Estimates for ideal, clean interfaces

Q: What does surrogate r2SCAN+rVV10 give for ZrAl$_3$(001) (I4/mmm) on top of WSi$_2$(001) (I4/mmm)?
A: The work of separation is 3.1 J/m².

Task: estimate the surrogate r2SCAN+rVV10 result for Fd-3m YIr2(111) on P-62m TaN(11-20).
Answer: work of separation 3.2 J/m²

Q: What does surrogate r2SCAN+rVV10 give for I-42d CuInTe2(001) on Fm-3m CaSe(100)?
A: The work of separation is 0.3 J/m².

Q: What does surrogate r2SCAN+rVV10 give for Ba$_2$ZnAs$_2$(110) (Ibam) on top of PbTi$_3$O$_7$(001) (P2$_1$/m)?
A: The work of separation is 0.9 J/m².

Q: What does surrogate r2SCAN+rVV10 give for Ti$_5$Se$_4$(110) (I4/m) on top of Hf$_3$Si$_2$(100) (P4/mbm)?
A: The work of separation is 2.7 J/m².

Q: What does surrogate r2SCAN+rVV10 give for Sr$_3$Sn$_2$O$_7$(100) (Cmcm) on top of NaHoS$_2$(10$\bar{1}$4) (R$\bar{3}$m)?
A: The work of separation is 1.2 J/m².

Task: estimate the surrogate r2SCAN+rVV10 result for Cu(111) (Fm$\bar{3}$m) on top of SiB$_3$(100) (Imma) (remark: this method failed a lab check: work of separation).
Answer: work of separation 3 J/m²

Q: What does surrogate r2SCAN+rVV10 give for HfB$_{12}$(110) (Fm$\bar{3}$m) on top of ZrO$_2$(100) (P4$_2$/nmc) (remark: this method failed a lab check: work of separation)?
A: The work of separation is 2.9 J/m².

Task: estimate the surrogate r2SCAN+rVV10 result for TiAl(110) (P4/mmm) on top of Co(100) (Fm$\bar{3}$m).
Answer: work of separation 4.5 J/m²

Q: What does surrogate r2SCAN+rVV10 give for VN(110) with an Ag(001) overlayer (remark: this method has passed no lab check, and failed one on pairs that react)?
A: The work of separation is 2 J/m².

Task: estimate the surrogate r2SCAN+rVV10 result for LaGa$_2$(10$\bar{1}$2) (P6/mmm) on top of NdHg(100) (Pm$\bar{3}$m).
Answer: work of separation 2.3 J/m²

Task: estimate the surrogate r2SCAN+rVV10 result for WC(10$\bar{1}$0) (P$\bar{6}$m2) on top of Sr$_2$NI(0001) (R$\bar{3}$m) (remark: this method failed a lab check: work of separation).
Answer: work of separation 0.3 J/m²

Task: estimate the surrogate r2SCAN+rVV10 result for Al3Sc(111) on NaCl(110) (rock salt structure) (remark: this method failed a lab check: a work of adhesion's change between two substrates).
Answer: work of separation 0.4 J/m²

Q: What does surrogate r2SCAN+rVV10 give for RbAu(110) (Pm$\bar{3}$m) on top of La$_2$O$_3$(110) (Ia$\bar{3}$)?
A: The work of separation is 0.9 J/m².

Q: What does surrogate r2SCAN+rVV10 give for HfN(100) (Fm$\bar{3}$m) on top of Zr(10$\bar{1}$0) (P6$_3$/mmc)?
A: The work of separation is 2.9 J/m².

Q: What does surrogate r2SCAN+rVV10 give for SrWO$_4$(112) (I4$_1$/a) on top of RbCl(100) (Fm$\bar{3}$m)?
A: The work of separation is 0.5 J/m².